Estimates for ideal, clean interfaces

Compound; Functional; Remark; Interface separation energy [J/m^2]
P4/mbm Nb3Si2(110) on Pnma LaScO3(100); surrogate r²SCAN+rVV10; this method failed a lab check: work of separation; 2.1